# Output of a DFT surrogate for possibly hypothetical materials (not calculations)

[ML-r2SCAN+rVV10 with HSE06 band edges] TiN(001) on HfO2(001) (tetragonal zirconia structure): E_c − E_F at the interface = 1.25 eV
[ML-r2SCAN+rVV10] La3CoAg2As6 [C2/m]: predicted energy band gap = 0.00 eV
[ML-HSE06, on the structure from r2SCAN+U] Si2NiAu2O6 [Fmm2]: high-frequency dielectric constant = 3.71
[ML-r2SCAN+rVV10] BL V2PO5(OH) (remark: this method failed a lab check): separation work = 0.574 J m-2
[ML-PBEsol] MoTi3N [Pm-3m], (110) surface plane: electron work function = 3.23 eV
[ML-r2SCAN] ZrY3N4 [Cmmm]: intrinsic resistivity at 300 K = 16.1 μΩ·cm
[ML-HSE06+SOC] interface of InxGa1−xAs (x = 0.8125) with In0.0625Al0.9375As0.8125Sb0.1875 (substrate: AlP0.1875Sb0.8125(001)) (remark: this method failed a lab check): CBO (second layer relative to the first layer) = 0.90 eV
[ML-r2SCAN+rVV10] Pt3Sn(111)/monolayer PtTe2 junction: ideal work of separation (unrelaxed) = 1.41 J m-2